Rough figures, taken from calculations and perturbed at random

According to approximate HSE06, a single H interstitial directly beside the Ba_Hf substitutional defect in m-HfO2 (remark: the host may rearrange around Ba_Hf–H_i(+1); the host may rearrange around Ba_Hf(+1); a lower state of Ba_Hf(+1) may be missing) has a binding energy at E_F = the host's own trapped hole's level of -0.05 eV.